## InCo3GeF13 (space group P31m)
ML-r2SCAN+U results
estimated band gap: 2.8 eV

## Pd8La (space group C2/m)
ML-r²SCAN results
bare plasma frequency ω_pl: 3.5 eV